Estimates, from a fitted model

ML-estimated Debye temperature [K]
SrLaMnCoO₆: 440
HfSiRh: 341
Ta2V2.63Si1.37: 379
Na₃N₂ [C2/c]: 371
LaMn4Al8: 470
Zr10Pt7: 204
Nb₂SbS₁₀: 204
Eu₂YTaO₆: 389
HfNbP: 385
SrCo₅Sb₃: 282
NaRuO3: 486
EuO₁₃: 228
Li₃PrP₂ [P3̄m1]: 450
Hg₂CoIn₈: 149
NaCr0.99Ga0.01Ge: 292
LaCo₈.₈Mo₃.₂: 357
BaAg2SiSe4: 178
Ta₃Rh: 326
MnZrTaN₃: 506
YTiCe: 197
V₀.₃₄Nb₀.₆₆: 291
La₃Cu₂₀Sb₆: 279
Co0.97Rh0.03F2: 419
Ti₂.₇₅Ni₂Sn₀.₂₅: 397
Ca₁.₉₈Sr₀.₀₂Pb: 204
ZrSiNi2As2: 363
La₃Rh: 139
Tl0.0015Cu0.0485ZrTe3: 184
Mo₀.₈₉V₀.₁₁: 448
Nb₀.₈Co₀.₇SbRh₀.₃: 339
Ti0.6Ag0.4B1.97: 797
Sr3Nb2Se8: 204